Machine-learning estimates, not calculations

Q: What does ML-predicted r2SCAN+rVV10 give for a film of LaMg3 (111) on ZrB2 (10-11)?
A: The ideal work of separation is 2.72 J/m2.

Q: What does ML-predicted r2SCAN+rVV10 give for a film of Nb5B6 (010) on NaScO2 (0001) (remark: this method failed a lab check: work of separation)?
A: The ideal work of separation is 0.48 J/m2.

Task: estimate the ML-predicted r2SCAN+rVV10 result for a film of NbP (001) on Mo3Ge (100).
Answer: ideal work of separation 4.87 J/m2

Q: What does ML-predicted r2SCAN+rVV10 give for a film of Bi (01-12) on Ag (110)?
A: The ideal work of separation is 1.31 J/m2.

Q: What does ML-predicted r2SCAN+rVV10 give for Cmcm VB(001) on P-3m1 SrMg2As2(0001) (remark: this method failed a lab check: work of separation)?
A: The ideal work of separation is 2.01 J/m2.

Q: What does ML-predicted r2SCAN+rVV10 give for a film of TaNi2 (001) on Cs2HgO2 (001) (remark: this method failed a lab check: work of separation)?
A: The ideal work of separation is 0.57 J/m2.

Task: estimate the ML-predicted r2SCAN+rVV10 result for a film of Ta2B (211) on NaBr (100) (remark: this method failed a lab check: work of separation).
Answer: ideal work of separation 0.65 J/m2

Task: estimate the ML-predicted r2SCAN+rVV10 result for Cmcm ZrSi(001) on Im-3m Ta(110).
Answer: ideal work of separation 3.69 J/m2

Task: estimate the ML-predicted r2SCAN+rVV10 result for Ca (111) in contact with TiSi (110) (remark: this method has passed no lab check, and failed one on pairs that react).
Answer: ideal work of separation 1.85 J/m2

Q: What does ML-predicted r2SCAN+rVV10 give for Pnma Ni2Si(101) on Cmcm BaPd(010)?
A: The ideal work of separation is 1.91 J/m2.

Task: estimate the ML-predicted r2SCAN+rVV10 result for I4/mcm TiSb2(101) on Pm-3m ZrRu(100).
Answer: ideal work of separation 3.51 J/m2

Q: What does ML-predicted r2SCAN+rVV10 give for a film of cubic TaN (100) on MgTa2O6 (100) (remark: this method failed a lab check: work of separation)?
A: The ideal work of separation is 2.09 J/m2.

Task: estimate the ML-predicted r2SCAN+rVV10 result for a film of Nb (110) on TiTe2 (0001).
Answer: ideal work of separation 1.87 J/m2

Task: estimate the ML-predicted r2SCAN+rVV10 result for P63/mmc PtSn(10-10) on Fm-3m Pt(100).
Answer: ideal work of separation 3.17 J/m2

Q: What does ML-predicted r2SCAN+rVV10 give for Fm-3m Pt(111) on P63/mcm Zr5Ge3(0001)?
A: The ideal work of separation is 4.9 J/m2.

Task: estimate the ML-predicted r2SCAN+rVV10 result for a film of TiRu (100) on Ni3P (110).
Answer: ideal work of separation 4.52 J/m2

Q: What does ML-predicted r2SCAN+rVV10 give for a film of AgGaSe2 (103) on LiNbO2 (0001)?
A: The ideal work of separation is 0.76 J/m2.

Q: What does ML-predicted r2SCAN+rVV10 give for a film of Mo3Si (110) on WC (11-20)?
A: The ideal work of separation is 5.05 J/m2.

Task: estimate the ML-predicted r2SCAN+rVV10 result for Hf (0001) in contact with MoO2 (010) (remark: this method has passed no lab check, and failed one on pairs that react).
Answer: ideal work of separation 4.24 J/m2

Task: estimate the ML-predicted r2SCAN+rVV10 result for a film of CoGa (110) on PdCoO2 (01-12).
Answer: ideal work of separation 2.31 J/m2

Task: estimate the ML-predicted r2SCAN+rVV10 result for C2/m BaBiO3(111) on Fm-3m PbSe(110).
Answer: ideal work of separation 0.82 J/m2

Task: estimate the ML-predicted r2SCAN+rVV10 result for a film of Nb3Te (110) on BaPd (010).
Answer: ideal work of separation 1.87 J/m2

Q: What does ML-predicted r2SCAN+rVV10 give for a film of TiSi2 (021) [Cmcm] on LuRh2 (110)?
A: The ideal work of separation is 4.3 J/m2.

Q: What does ML-predicted r2SCAN+rVV10 give for a film of ZrIr3 (111) on ThP (100)?
A: The ideal work of separation is 3.2 J/m2.

Q: What does ML-predicted r2SCAN+rVV10 give for a film of Cu (100) on ZrB2 (10-11)?
A: The ideal work of separation is 3.26 J/m2.

Q: What does ML-predicted r2SCAN+rVV10 give for a film of Pt (111) on Bi2OS2 (001) (remark: this method failed a lab check: work of separation)?
A: The ideal work of separation is 1.39 J/m2.

Q: What does ML-predicted r2SCAN+rVV10 give for a film of Ti5Si4 (001) on CdTe (100) (remark: this method failed a lab check: work of separation)?
A: The ideal work of separation is 1.61 J/m2.

Task: estimate the ML-predicted r2SCAN+rVV10 result for a film of TlInS2 (0001) on InGaO3 (0001).
Answer: ideal work of separation 0.33 J/m2

Q: What does ML-predicted r2SCAN+rVV10 give for a film of KMgF3 (100) on BaGeF6 (01-12)?
A: The ideal work of separation is 0.55 J/m2.

Q: What does ML-predicted r2SCAN+rVV10 give for a film of Cu (111) on KLaS2 (10-11) (remark: this method failed a lab check: work of separation)?
A: The ideal work of separation is 0.87 J/m2.

Q: What does ML-predicted r2SCAN+rVV10 give for a film of LaZn (110) on MgH2 (101) (remark: this method failed a lab check: work of separation)?
A: The ideal work of separation is 1.08 J/m2.

Q: What does ML-predicted r2SCAN+rVV10 give for a film of NbO (100) on hexagonal NbN (10-12)?
A: The ideal work of separation is 4.72 J/m2.